Estimated by a model fitted to DFT

[estimated r2SCAN+rVV10] Fm-3m HfN(100) on F-43m ZnS(110) (remark: this method failed a lab check: work of separation): work of separation (WoS) = 1.19 J/m2
[estimated r2SCAN+rVV10] I4/mcm Ta5Si3(110) on R-3m PtCoO2(0001): work of separation (WoS) = 6.88 J/m2
[estimated r2SCAN+rVV10] orthorhombic IrGe(011)/L12 ScRh3(100) junction: work of separation (WoS) = 3.54 J/m2
[estimated r2SCAN+rVV10] trigonal SiO2(10-10)/trigonal GeO2(10-10) junction: work of separation (WoS) = 4.46 J/m2
[estimated r2SCAN+rVV10] orthorhombic Pd7Se4(010)/hexagonal Ru(10-10) junction: work of separation (WoS) = 3.29 J/m2
[estimated r2SCAN+rVV10] Pnma CaTiO3(010) on F-43m ZnS(110): work of separation (WoS) = 0.82 J/m2
[estimated r2SCAN+rVV10] fcc Ag(110)/β-ThCl4(100) junction (remark: this method failed a lab check: work of separation): work of separation (WoS) = 0.27 J/m2
[estimated r2SCAN+rVV10] L21 Co2FeAl(100)/rhombohedral Ni3Se2(01-12) junction: work of separation (WoS) = 2.91 J/m2
[estimated r2SCAN+rVV10] TiSi2(001) [Cmcm]/tetragonal TiH2(101) junction: work of separation (WoS) = 2.27 J/m2
[estimated r2SCAN+rVV10] P63/mmc Pm(0001) on P42/mnm MgF2(110) (remark: this method failed a lab check: work of separation): work of separation (WoS) = 0.9 J/m2
[estimated r2SCAN+rVV10] rutile RuO2(100)/cubic LaSn3(110) junction: work of separation (WoS) = 2.39 J/m2
[estimated r2SCAN+rVV10] P-6m2 TaN(11-20) on R-3m Bi2Te3(0001) (remark: this method failed a lab check: work of separation): work of separation (WoS) = 1.53 J/m2
[estimated r2SCAN+rVV10] tetragonal Hf3Ge(100)/tetragonal Cu2ZnGeSe4(001) junction (remark: this method failed a lab check: work of separation): work of separation (WoS) = 2.66 J/m2
[estimated r2SCAN+rVV10] Pm-3m RuAl(100) on R-3m CuFeO2(01-12) (remark: this method failed a lab check: work of separation): work of separation (WoS) = 2.62 J/m2
[estimated r2SCAN+rVV10] Sr(001)/Pd-terminated delafossite-structured PdCoO2(0001) interface (remark: this method has passed no lab check, and failed one on pairs that react): interfacial cleavage energy = 2.71 J/m2
[estimated r2SCAN+rVV10] P6/mmm YB2(10-11) on Fm-3m Rb2S(111) (remark: this method failed a lab check: work of separation): work of separation (WoS) = 0.67 J/m2
[estimated r2SCAN+rVV10] fcc Pd(100)/cubic InAs(100) junction (remark: this method failed a lab check: work of separation): work of separation (WoS) = 3.29 J/m2
[estimated r2SCAN+rVV10] hexagonal Mg(0001)/fcc Pd(110) junction: work of separation (WoS) = 3.85 J/m2
[estimated r2SCAN+rVV10] fcc Ag(111)/rock-salt NiO(100) junction (remark: this method failed a lab check: work of separation): work of separation (WoS) = 1.02 J/m2
[estimated r2SCAN+rVV10] hexagonal NiSb(0001)/bcc W(111) junction: work of separation (WoS) = 4.26 J/m2
[estimated r2SCAN+rVV10] orthorhombic Cs2P3(111)/cubic ScPtSb(110) junction: work of separation (WoS) = 0.84 J/m2
[estimated r2SCAN+rVV10] Al3Sc(111)/berlinite-structured AlPO4(10−12) interface (remark: this method failed a lab check: a work of adhesion's change between two substrates): interfacial cleavage energy = 0.79 J/m2
[estimated r2SCAN+rVV10] monoclinic TaSb2(10-1)/fcc Ag(100) junction: work of separation (WoS) = 1.35 J/m2
[estimated r2SCAN+rVV10] monoclinic Co2Al9(001)/tetragonal Ba2ZrO4(001) junction (remark: this method failed a lab check: work of separation): work of separation (WoS) = 1.48 J/m2
[estimated r2SCAN+rVV10] Cmc21 SrBi2Ta2O9(100) on I-4 ZnAl2Se4(100): work of separation (WoS) = 1.05 J/m2
[estimated r2SCAN+rVV10] tetragonal Ta5Si3(110)/orthorhombic GeSe(100) junction (remark: this method failed a lab check: work of separation): work of separation (WoS) = 2.54 J/m2
[estimated r2SCAN+rVV10] B2 TiRe(110)/1T'-MoTe2(001) junction: work of separation (WoS) = 2.18 J/m2
[estimated r2SCAN+rVV10] F-43m AlP(110) on P4/nmm ThOS(001): work of separation (WoS) = 0.52 J/m2
[estimated r2SCAN+rVV10] marcasite-type NiSb2(010)/orthorhombic Ru2Si(010) junction: work of separation (WoS) = 2.21 J/m2
[estimated r2SCAN+rVV10] hexagonal Ho(0001)/cubic CoSi2(111) junction: work of separation (WoS) = 4.13 J/m2
[estimated r2SCAN+rVV10] Zr(0001) on ZrC(001) (rock salt structure) (remark: this method has passed no lab check, and failed one on pairs that react): interfacial cleavage energy = 3.04 J/m2
[estimated r2SCAN+rVV10] P-6m2 TaN(10-10) on Fd-3m LiZn(100): work of separation (WoS) = 1.56 J/m2